According to ML-r2SCAN+rVV10 with HSE06 band edges, a cubic SrHg(110)/rhombohedral RbNdSe2(10-14) stack (remark: this method failed a lab check; 4f levels left out) has a Schottky barrier Φn of 0.29 eV.
At the ML-r2SCAN+rVV10 with HSE06 band edges level, a tetragonal TaO2(100)/trigonal MgBe2N2(0001) stack (remark: this method failed a lab check) shows a Schottky barrier Φn of 3.62 eV.
According to ML-r2SCAN+rVV10 with HSE06 band edges, Pm-3m RuAl(110) on F-43m ZnSe(110) (remark: this method failed a lab check) has a Schottky barrier Φn of 0.56 eV.
At the ML-r2SCAN+rVV10 with HSE06 band edges level, Fm-3m Au(100) on P-4m2 Ga2AsP(100) [zincblende (110)] (remark: this method failed a lab check) shows a Schottky barrier Φn of 1.15 eV.
According to ML-r2SCAN+rVV10 with HSE06 band edges, a cubic LuS(100)/cubic Be2C(111) stack (remark: this method failed a lab check) has a Schottky barrier Φn of 0.71 eV.
According to ML-r2SCAN+rVV10 with HSE06 band edges, an orthorhombic CuSe2(010)/orthorhombic PdP2O6(210) stack (remark: this method failed a lab check) has a Schottky barrier Φn of 2.47 eV.
At the ML-r2SCAN+rVV10 with HSE06 band edges level, P63/mmc Cr2AlC(0001) on I4/mmm Sm2O2Te(101) (remark: this method failed a lab check; 4f levels left out) shows a Schottky barrier Φn of 0.47 eV.
At the ML-r2SCAN+rVV10 with HSE06 band edges level, a cubic NbN(100)/cubic RuTe2(100) stack (remark: this method failed a lab check) shows a Schottky barrier Φn of -0.35 eV.